- amorphous Ge23Sb45Se32: ML-r²SCAN+rVV10 (remark: a learned potential made the glass) energy of formation ΔEf -0.01 eV per atom
- amorphous Sb52Ba28S20: ML-r²SCAN+rVV10 (remark: a learned potential made the glass) energy of formation ΔEf -0.79 eV per atom
- germanium-arsenic-tellurium-selenium glass (30 at.% Ge, 28 at.% As, 32 at.% Te and 10 at.% Se): ML-r²SCAN+rVV10 (remark: a learned potential made the glass) energy of formation ΔEf 0.05 eV per atom
- amorphous Sc47H19B22Al12 at 2.413 g/cm³: ML-r²SCAN+rVV10 (remark: a learned potential made the glass) energy of formation ΔEf -0.27 eV per atom
- Si24.8La12.8O50N12.5 glass: ML-r²SCAN+rVV10 (remark: a learned potential made the glass) energy of formation ΔEf -2.87 eV per atom
- amorphous Si79Al21 oxynitride with 50% N: ML-r²SCAN+rVV10 (remark: a learned potential made the glass) energy of formation ΔEf -1.97 eV per atom
- Sn-Mg-Si-O glass (cation ratio Sn:Mg:Si = 55:25:20): ML-r²SCAN+rVV10 (remark: a learned potential made the glass) energy of formation ΔEf -2.23 eV per atom
- amorphous Si79H21 at 2.240 g/cm³: ML-r²SCAN+rVV10 (remark: a learned potential made the glass) energy of formation ΔEf 0.24 eV per atom
- barium-sodium-tellurium glass (21 at.% Ba, 13 at.% Na and 66 at.% Te): ML-r²SCAN+rVV10 (remark: a learned potential made the glass) energy of formation ΔEf -0.71 eV per atom
- amorphous Zr40Si49Ta11: ML-r2SCAN meta-GGA (remark: a learned potential made the glass) energy of formation ΔEf -0.56 eV per atom
- Sr-Si-O glass (cation ratio Sr:Si = 61:39): ML-r²SCAN+rVV10 (remark: a learned potential made the glass) energy of formation ΔEf -3.24 eV per atom
- Al-Zr-Si-O glass (cation ratio Al:Zr:Si = 73:16:11): ML-r²SCAN+rVV10 (remark: a learned potential made the glass) energy of formation ΔEf -3.26 eV per atom
- Al-Ta-Ge-O glass (cation ratio Al:Ta:Ge = 39:32:29): ML-r²SCAN+rVV10 (remark: a learned potential made the glass) energy of formation ΔEf -2.69 eV per atom
- boron-carbon glass (8 at.% B and 92 at.% C, density 2.771 g/cm³): ML-r²SCAN+rVV10 (remark: a learned potential made the glass) energy of formation ΔEf 0.57 eV per atom
- In/Si/Ga-doped SnO2 glass (14 cation % In, 5 cation % Si and 3 cation % Ga): ML-r²SCAN+rVV10 (remark: a learned potential made the glass) energy of formation ΔEf -1.80 eV per atom
- Si-Li-B-O glass (cation ratio Si:Li:B = 41:39:20): ML-r²SCAN+rVV10 (remark: a learned potential made the glass) energy of formation ΔEf -2.74 eV per atom
- amorphous B11Se41Te48: ML-r²SCAN+rVV10 (remark: a learned potential made the glass) energy of formation ΔEf 0.00 eV per atom
- Hf-Sc-La-O glass (cation ratio Hf:Sc:La = 37:35:28): ML-r²SCAN+rVV10 (remark: a learned potential made the glass) energy of formation ΔEf -3.77 eV per atom
- Si0.112B0.73N0.157:H glass (11 at.% H, density 2.615 g/cm³): ML-r²SCAN+rVV10 (remark: a learned potential made the glass) energy of formation ΔEf -0.04 eV per atom
- Sn-doped Ga2O3 glass (10 cation % Sn): ML-r²SCAN+rVV10 (remark: a learned potential made the glass) energy of formation ΔEf -1.97 eV per atom
- zinc-nitrogen glass (74 at.% Zn and 26 at.% N, density 2.650 g/cm³): ML-r²SCAN+rVV10 (remark: a learned potential made the glass) energy of formation ΔEf 0.06 eV per atom
- Hf3C7 glass (density 2.284 g/cm³): ML-r²SCAN+rVV10 (remark: a learned potential made the glass) energy of formation ΔEf -0.14 eV per atom
- glassy iron-palladium-tungsten (75 at.% Fe, 15 at.% Pd and 10 at.% W): ML-r2SCAN meta-GGA (remark: a learned potential made the glass) energy of formation ΔEf 0.20 eV per atom
- C:H glass (6 at.% H, density 3.464 g/cm³): ML-r²SCAN+rVV10 (remark: a learned potential made the glass) energy of formation ΔEf 0.55 eV per atom